amorphous SiO2/HfO2 with an oxide layer of 75% Ba and 25% Hg by ML-r2SCAN (remark: a learned potential made the glass; this method failed a lab check; the HfO2 is largely crystalline) -> change in threshold voltage -1.318 V
amorphous SiO2/HfO2 with an oxide layer of 50% Be and 50% La by ML-r2SCAN (remark: a learned potential made the glass; this method failed a lab check; the HfO2 is largely crystalline) -> change in threshold voltage -0.354 V
amorphous SiO2/HfO2 with an oxide layer of 50% Mo and 50% La by ML-r2SCAN (remark: a learned potential made the glass; this method failed a lab check; the HfO2 is largely crystalline) -> change in threshold voltage -0.439 V
amorphous SiO$_{2}$/HfO$_{2}$ stack with an oxide layer whose cations are 75% praseodymium and 25% lutetium by ML-r2SCAN (remark: a learned potential made the glass; this method failed a lab check; the HfO2 is largely crystalline) -> change in threshold voltage -0.523 V
amorphous SiO$_{2}$/HfO$_{2}$ stack with an oxide layer whose cations are 75% lutetium and 25% europium by ML-r2SCAN (remark: a learned potential made the glass; this method failed a lab check; the HfO2 is largely crystalline) -> change in threshold voltage -0.302 V
amorphous SiO2/HfO2 with an oxide layer of 75% C and 25% Sc by ML-r2SCAN (remark: a learned potential made the glass; this method failed a lab check; the HfO2 is largely crystalline) -> change in threshold voltage -0.460 V
amorphous SiO$_{2}$/HfO$_{2}$ stack with an oxide layer whose cations are 50% phosphorus and 50% scandium by ML-r2SCAN (remark: a learned potential made the glass; this method failed a lab check; the HfO2 is largely crystalline) -> change in threshold voltage -0.279 V
amorphous SiO2/HfO2 with an oxide layer of 75% Eu and 25% In by ML-r2SCAN (remark: a learned potential made the glass; this method failed a lab check; the HfO2 is largely crystalline) -> change in threshold voltage -0.361 V
amorphous SiO2/HfO2 with an oxide layer of 50% Dy and 50% Po by ML-r2SCAN (remark: a learned potential made the glass; this method failed a lab check; the HfO2 is largely crystalline) -> change in threshold voltage -0.721 V
amorphous SiO2/HfO2 with an oxide layer of 75% Zr and 25% Ag by ML-r2SCAN (remark: a learned potential made the glass; this method failed a lab check; the HfO2 is largely crystalline) -> change in threshold voltage -0.425 V
amorphous SiO$_{2}$/HfO$_{2}$ stack with an oxide layer whose cations are 50% barium and 50% tin by ML-r2SCAN (remark: a learned potential made the glass; this method failed a lab check; the HfO2 is largely crystalline) -> change in threshold voltage -0.796 V
amorphous SiO2/HfO2 with an oxide layer of 50% Tb and 50% Sc by ML-r2SCAN (remark: a learned potential made the glass; this method failed a lab check; the HfO2 is largely crystalline) -> change in threshold voltage -0.286 V
amorphous SiO$_{2}$/HfO$_{2}$ stack with an oxide layer whose cations are 50% molybdenum and 50% indium by ML-r2SCAN (remark: a learned potential made the glass; this method failed a lab check; the HfO2 is largely crystalline) -> change in threshold voltage -0.194 V
amorphous SiO$_{2}$/HfO$_{2}$ stack with an oxide layer whose cations are 75% gallium and 25% molybdenum by ML-r2SCAN (remark: a learned potential made the glass; this method failed a lab check; the HfO2 is largely crystalline) -> change in threshold voltage 0.092 V
amorphous SiO2/HfO2 with an oxide layer of 75% Li and 25% Sr by ML-r2SCAN (remark: a learned potential made the glass; this method failed a lab check; the HfO2 is largely crystalline) -> change in threshold voltage -0.965 V
amorphous SiO$_{2}$/HfO$_{2}$ stack with an oxide layer whose cations are 50% gadolinium and 50% lanthanum by ML-r2SCAN (remark: a learned potential made the glass; this method failed a lab check; the HfO2 is largely crystalline) -> change in threshold voltage -0.561 V